Formula; Functional; Remark; Schottky barrier height for electrons [eV]
Co2Si-type Ni2Ge(100)/cubic InSb(110); ML-r2SCAN+rVV10 with HSE06 band edges; this method failed a lab check; -0.18
rhombohedral Bi4Se3(0001)/trigonal MgI2(0001); ML-r2SCAN+rVV10 with HSE06 band edges; this method failed a lab check; 1.73
cubic Ir(111)/cubic Mg3P2(110); ML-r2SCAN+rVV10 with HSE06 band edges; this method failed a lab check; 0.39
I4/mcm Mo5Si3(110) on Cmce Bi2TeO6(010); ML-r2SCAN+rVV10 with HSE06 band edges; this method failed a lab check; 0.23